{"formula": "MnFe(PO4)2", "sg": "Pmc21", "xc": "ML-r2SCAN+U shifted to the HSE06 gap", "589 nm refractive index": 1.93}
{"formula": "AgCuCr2Se4", "sg": "P-6m2", "xc": "ML-r2SCAN shifted to the HSE06 gap", "589 nm refractive index": 3.61}
{"formula": "ZnSeO3", "sg": "P-1", "xc": "ML-r2SCAN shifted to the HSE06 gap", "589 nm refractive index": 1.87}
{"formula": "CrVO4", "sg": "P2/c", "xc": "an ML model of an independent-particle absorption spectrum (r2SCAN, shifted to HSE06's gap)", "589 nm refractive index": 3.25}
{"formula": "TlSrScBr6", "sg": "P-31c", "xc": "ML-r2SCAN+rVV10 shifted to the HSE06 gap", "589 nm refractive index": 1.94}
{"formula": "triclinic C10H18O4Pb", "sg": "P-1", "xc": "ML-r2SCAN shifted to the HSE06 gap with spin–orbit coupling", "589 nm refractive index": 1.69}
{"formula": "Cs4BaU3O12", "sg": "Im-3m", "xc": "ML-r2SCAN shifted to the HSE06 gap", "589 nm refractive index": 2.06}
{"formula": "monoclinic AgCrH4", "sg": "C2/m", "xc": "ML-r2SCAN+U+rVV10 shifted to the HSE06 gap", "589 nm refractive index": 2.59}
{"formula": "cubic Ag2NaBiF6", "sg": "Fm-3m", "xc": "ML-r2SCAN shifted to the HSE06 gap", "589 nm refractive index": 1.68}
{"formula": "tetragonal Sr3PbCl8", "sg": "I4/mmm", "xc": "ML-r2SCAN+rVV10 shifted to the HSE06 gap", "589 nm refractive index": 1.85}
{"formula": "LiTi3V2(SO4)6", "sg": "P1", "xc": "ML-r2SCAN+U shifted to the HSE06 gap", "589 nm refractive index": 1.85}
{"formula": "monoclinic LaAgTe2", "sg": "P21/c", "xc": "ML-r2SCAN+rVV10 shifted to the HSE06 gap", "589 nm refractive index": 4.02}